Estimates, from a fitted model

# ML-estimated band-gap energy [eV]; ML-estimated bulk modulus [GPa]
In0.18Ga0.82Sb0.444As0.556 = 0.64, 65
RbGeWAuS5 = 1.92, 22.1
Sr3Bi1.06N0.776Br0.194O0.05 = 0.92, 43.4
Na0.96Tl0.04HoSe2 = 2.91, 42.3
Ag2F6H6O7S2Si4 = 4.49, 24.3
Al3KTe5 = 2.28, 18.1
AgBa2Ge3 = 0.33, 48.1
CrLaO6Te = 2.98, 139